Estimated by a model fitted to DFT

When the Ta_Hf-Co_i complex in ferroelectric orthorhombic HfO2 is calculated with ML-HSE06, the binding energy (positive if they attract) (Ta_Hf(0) + Co_i(0) → Ta_Hf–Co_i(0)) is 0.55 eV.